Machine-learning estimates, not calculations

InP, chlorine in an interstitial position adjacent to chromium in an interstitial position | estimated HSE06 | pairing energy (neutral defects, positive if bound) 1.1 eV
α-quartz SiO₂, arsenic atom occupying a silicon lattice site adjacent to a strontium atom occupying a silicon lattice site | ML-predicted HSE06 (remark: shallow levels aren't counted) | trap level E_t − E_v (0/-1) 2.41 eV
Si, substitutional platinum dopant adjacent to chromium in an interstitial position | surrogate HSE06 | pairing energy (neutral defects, positive if bound) 1.62 eV
monoclinic HfO₂, fluorine atom occupying an oxygen lattice site adjacent to iron in an interstitial position | ML-predicted HSE06 (remark: shallow levels aren't counted) | trap level E_t − E_v (+1/-1) 5.05 eV
bromellite (BeO), phosphorus atom occupying an oxygen lattice site adjacent to a scandium atom occupying a beryllium lattice site | ML-HSE06 (remark: shallow levels aren't counted) | trap level E_t − E_v (0/-2) 8.42 eV
GaAs, bromine atom occupying an arsenic lattice site adjacent to beryllium in an interstitial position | surrogate HSE06 | pairing energy (neutral defects, positive if bound) 0.63 eV
bixbyite Y₂O₃, lithium in an interstitial position adjacent to a native oxygen interstitial | estimated HSE06 | pairing energy (neutral defects, positive if bound) 3.34 eV
alpha-Al2O3 [R-3c], Ta on Al's site next to interstitial H | ML-estimated HSE06 | pairing energy (Ta_Al× + Hᵢ′ -> (Ta_Al–Hᵢ)′, positive if bound) 1.45 eV
monoclinic ZrO2 [P21/c], interstitial Cr next to interstitial Cr | ML-estimated HSE06 | pairing energy (neutral defects, positive if bound) 0.87 eV
ZnO, carbon atom occupying an oxygen lattice site adjacent to a carbon atom occupying an oxygen lattice site | surrogate HSE06 | pairing energy (neutral defects, positive if bound) 1.61 eV
HfZrO₄ [Pc], cadmium atom occupying a hafnium lattice site adjacent to a manganese atom occupying a zirconium lattice site, long-range-ordered alloy | ML-predicted HSE06 (remark: shallow levels aren't counted) | trap level E_t − E_v (-2/-3) 2.29 eV
2H-MoS₂ [P6₃/mmc], silicon atom occupying a molybdenum lattice site adjacent to a tin atom occupying a molybdenum lattice site | ML-estimated HSE06 | pairing energy (Si_Mo′ + Sn_Mo′′ -> (Si_Mo–Sn_Mo)′′′, positive if bound) -0.34 eV